According to ML-r²SCAN, HfGe₃O (Pm-3m) has a T_lum (film thickness 10 nm) of 18.9 %.
According to ML-HSE06 with spin–orbit coupling, the junction between InAs₀.₈₇₅Sb₀.₁₂₅ and In₀.₃₁₂₅Ga₀.₆₈₇₅As₀.₁₂₅Sb₀.₈₇₅ grown on InAs₀.₆₂₅Sb₀.₃₇₅(001) has an estimated band gap of InAs₀.₈₇₅Sb₀.₁₂₅ of 0.084 eV.
According to ML-r²SCAN, Pt₂Zr₂SiGe (I-42d) has an estimated min. direct gap (incl. SOC) of 1.35 eV.
According to ML-r²SCAN, Bi₄Ga₄Ba₃ (P2₁/m) has an imaginary dielectric function ε2 (interband only) at 0.75 eV of 17.7.
At the ML-r²SCAN level, RuGa₂InLa₅ (P6₃/mcm) shows a net magnetization of 0.025 T.
At the ML-r2SCAN shifted to the HSE06 gap level, SnCdO₁₄ (Pnma) shows a birefringence (λ = 589 nm) of 0.29.
At the ML-r²SCAN level, Ta3Ga2W2 (C2/m) shows a cohesive energy with SOC of 6.37 eV atom⁻¹.
According to ML-r2SCAN+rVV10, Os₂GaO₈ (P-3) has a spin polarisation at the Fermi level of 97 %.
At the ML-r2SCAN+rVV10 level, RbSeAsS (P3m1) (at 300 K) shows a lattice heat diffusivity of 0.67 mm²/s.
According to ML-r2SCAN with spin–orbit coupling, C₇H₁₆AgB₁₁N₄ (P-1) has a conduction-band spin splitting Δc of 0.0 meV.
According to ML-r²SCAN, Ag₃PtLa₂CaGe₂ (Amm2) has a reflectivity at 650 nm of 48.7 %.
At the ML-r²SCAN level, Mg₈La₅Sr₅Ba₂ (Pnnm) shows a volume-specific absorption cross-section σ_abs/V of a small sphere in H₂O (400–700 nm) of 32.5 μm²/μm³.
At the ML-r²SCAN level, CaPt3As (I4mm) shows a ħω of the lowest plasmon of 13.4 eV.
According to ML-r2SCAN+rVV10, Tl₂CsKCl₈ (I-4) has a hole effective mass in the ab plane of 8.6 m0.
At the ML-r²SCAN level, Ga₂SnBa (Amm2) shows an imaginary dielectric function ε2 (interband only) at 2 eV of 22.8.
At the ML-r²SCAN level, Sr5Sn6 (Cmmm) shows a B/G ratio of 1.59.
According to ML-r2SCAN+rVV10 with HSE06 band edges, vanadium at the Sn position in SnS₂ (R-3m) (remark: further charges may be stable) has a (0/-) CTL below the CBM of 0.77 eV.
At the ML-r2SCAN+rVV10 level, Cu3TiTe3Se (R3m) shows an imaginary dielectric function ε2 (interband only) at 5 eV of 6.78.
According to ML-r²SCAN, ZnPd₂As₃ (P4/mmm) has an Im(ε) at 633 nm of 20.5.
According to ML-r²SCAN, Ca3Tb2Al4Si4 (Pmmm) has an Im(ε) at 633 nm of 20.5.
According to ML-r2SCAN+rVV10, RbNa2BiO4 (C2/m) has a V/N of 15.4 Å3/atom.
At the ML-r2SCAN with HSE06 band edges level, an O vacancy defect in NbBiO₄ (Cmcm) (in the growth that favours it most) (remark: further charges may be stable) shows a defect formation energy of the +2 charge state for EF at the valence band edge of -3.21 eV.
At the ML-r2SCAN+rVV10 and r2SCAN level, GaAgO₂ (I-42d) shows a total IR intensity of 2000 km/mol.
According to ML-r2SCAN with spin–orbit coupling, Al₃MgCa₃SiN₇ (Pc) has a band gap Eg including spin-orbit coupling (r2SCAN) of 3.36 eV.